Calculated results with some random noise added

Compound; Space group; Case; Method; Remark; Result
bixbyite Y2O3; -; F at an O site next to substitutional Zr on the Y sublattice; approximate HSE06; -; binding energy of the pair in charge state -1 0.45 eV
ferroelectric orthorhombic HfO2; -; nearest-neighbor pair of interstitial O and Ti in place of one Hf atom; approximate HSE06; the host may rearrange around O_i(+2); fixed-charge binding energy (q = +2) 0.3 eV
zinc-blende GaP; -; complex of cadmium on the gallium site and a gallium vacancy; approximate HSE06; "Cd_Ga–v_Ga can rearrange into a lower defect; v_Ga can rearrange into a lower defect"; pair binding energy at total charge -3 -0.56 eV
bulk 2H-MoS2; -; P on S's site next to a vacancy of Mo; approximate HSE06; "P_S–v_Mo(-3) may not be converged; P_S–v_Mo can rearrange into a lower defect"; binding energy associated with P_S(-1) + v_Mo(-2) → P_S–v_Mo(-3) 0.4 eV
4H-SiC; -; Cl on C's site next to interstitial O; approximate HSE06; -; binding energy (positive if they attract) (Cl_C(+1) + O_i(0) → Cl_C–O_i(+1)) 3.27 eV
beta-Si3N4; P63/m; Ti in place of one Si atom beside substitutional Si on the N sublattice; approximate HSE06; -; neutral complex dissociation energy 1.16 eV
wurtzite GaN; P63mc; Ge on Ga's site next to Mg on Ga's site; approximate HSE06; -; complex binding energy with E_F at the valence band's top 0.41 eV
hexagonal La2O3; -; complex of a N_O substitution and Si replacing a La atom; approximate HSE06; -; binding energy (positive if they attract) (N_O(-1) + Si_La(-1) → N_O–Si_La(-2)) 0 eV